Surrogate-model predictions

Task: estimate the ML-predicted hybrid DFT (HSE06) result for the silver-sodium pair (AgCd–NaCd) in cubic CdTe (remark: shallow levels aren't counted).
Answer: trap depth E_c − E_t (−/2−) 1 eV

Task: estimate the ML-predicted hybrid DFT (HSE06) result for Sn on Al's site next to interstitial Ni in alpha-Al2O3 (R-3c) (remark: shallow levels aren't counted).
Answer: trap level E_t − E_v (3+/2+) 2.22 eV

Task: estimate the ML-estimated hybrid DFT (HSE06) result for the selenium-vacancy pair (SeN–VAl) in wurtzite AlN (remark: shallow levels aren't counted).
Answer: trap level E_t − E_v (+/0) 1.7 eV

Q: What does ML-estimated hybrid DFT (HSE06) give for the molybdenum-zirconium pair (MoTi–ZrTi) in anatase TiO2?
A: The E_bind (positive if bound) for Mo_{Ti}⁰ + Zr_{Ti}⁰ → (Mo_{Ti}–Zr_{Ti})⁰ is -0.02 eV.

Q: What does ML-estimated hybrid DFT (HSE06) give for the chlorine-vacancy pair (ClO–VO) in C-type Sc2O3 (remark: shallow levels aren't counted)?
A: The trap level E_t − E_v (+/0) is 5.05 eV.

Task: estimate the surrogate hybrid DFT (HSE06) result for the chlorine-fluorine pair (Cl_{i}–F_{i}) in monoclinic Ga2O3 (remark: shallow levels aren't counted).
Answer: trap level E_t − E_v (−/2−) 3.89 eV

Task: estimate the ML-hybrid DFT (HSE06) result for K on Sn's site next to Re on Sn's site in α-SnO (remark: shallow levels aren't counted).
Answer: trap level E_t − E_v (2+/+) 0.37 eV

Task: estimate the estimated hybrid DFT (HSE06) result for the nitrogen-copper pair (N_{O}–Cu_{i}) in low quartz (SiO2).
Answer: E_bind (positive if bound) for neutral defects 4.74 eV

Task: estimate the ML-estimated hybrid DFT (HSE06) result for the aluminum-tantalum pair (AlHf–TaZr) in ordered Hf0.5Zr0.5O2 (#7) (modeled as an ordered alloy) (remark: shallow levels aren't counted).
Answer: trap level E_t − E_v (+/0) 0.86 eV

Task: estimate the surrogate hybrid DFT (HSE06) result for F on O's site next to Sc on In's site in InGaZnO4 (P2/m) (an ordered alloy).
Answer: E_bind (positive if bound) for F_{O}⁺ + Sc_{In}⁰ → (F_{O}–Sc_{In})⁺ 0.13 eV

Task: estimate the ML-estimated hybrid DFT (HSE06) result for the tin-iron pair (Sn_{B}–Fe_{i}) in c-BAs (remark: shallow levels aren't counted).
Answer: trap level E_t − E_v (+/0) 1.83 eV

Task: estimate the ML-estimated hybrid DFT (HSE06) result for the aluminum-rhenium pair (AlHf–ReHf) in monoclinic HfO2 (#14) (remark: shallow levels aren't counted).
Answer: trap level E_t − E_v (2+/+) 2.23 eV